Estimated by a model fitted to DFT

{"compound": "P4/mmm FePt(100) on P21/c Co2Al9(001)", "method": "ML-estimated r2SCAN+rVV10", "ideal work of separation [J m-2]": 4.4}